Machine-learning estimates, not calculations

Formula, Method, Remark, Result
Li(110) bonded to Ta-terminated ε-Fe2N-structured Ta2N(0001), ML-predicted r²SCAN+rVV10, "this method has passed no lab check, and failed one on pairs that react", separation work 2.3 J m-2
B2 VTc(110) deposited on D0a TaNi3(010), ML-predicted r²SCAN+rVV10, -, ideal work of separation (W_sep) 5.3 J m-2
Fm-3m Au(100) on Fm-3m SrS(100), ML-predicted r²SCAN+rVV10, this method failed a lab check: work of separation, ideal work of separation (W_sep) 1 J m-2
P42/n Hf3Ge(100) on P4/nmm HfSiS(001), ML-predicted r²SCAN+rVV10, -, ideal work of separation (W_sep) 1.8 J m-2